ML estimates.

ML-r2SCAN run on ZrNbN2 (space group No. 141) finished: bulk modulus B = 292 GPa
ML-r2SCAN run on La6Gd5B4Sb5O35 (space group No. 31) finished: ΔHf = -3.0 eV per atom